Estimates, from a fitted model

Each compound, then its ML-estimated mean atomic volume [Å³]
Cd$_{0.1}$In$_5$Hg$_{0.9}$H$_4$S$_2$N$_3$, 16.8
MoMgF$_6$, 13.6
Lu$_3$Te$_4$ClO$_{12}$, 16.1
monoclinic Y$_3$NdS$_6$ [P2$_1$/m], 23
Ho2VAgSb2S9, 22
La5Si2AgS5O7, 17.7
Os$_2$RuIn, 15.2
AlCsBP$_3$O$_{11}$, 13.5
Re3Sb6O6F11, 16.5
ErRb$_3$F$_6$, 21
WV$_2$Ba$_4$S$_{12}$, 25
NiAl$_4$O, 13.5
CoH$_4$Ru$_2$C$_6$O$_8$F$_6$, 13.3
Pd0.5Rh0.5Mn3N, 12.4
IrGa$_{2.97}$Sb$_{0.03}$, 17.2
Mg2Al4Ge5O18 [Cccm], 13.7
LiBa$_2$P$_3$O$_{10}$, 14.2
Na$_3$CaSb$_4$O$_{12}$, 12.3
EuH$_7$Na$_3$SN$_2$O$_2$, 12.3
C$_3$Cu$_2$H$_4$N$_4$O, 11.1
InO$_{0.15}$Te$_{0.85}$I, 38
Y$_3$CW, 22
S$_4$VY, 22
Na2Fe0.8Zr0.2In, 26
Mg$_2$BaC$_2$O$_6$F$_2$, 11.6
CuCaSF, 15.5
BaGaPd, 26
AlKSb$_2$, 32
AuIO, 23
BaH$_4$IrO$_2$F$_6$, 11.8
Ag$_9$Al$_4$P$_7$, 17.9
monoclinic ScRbAs$_2$H$_2$O$_8$ [P2$_1$/c], 13.7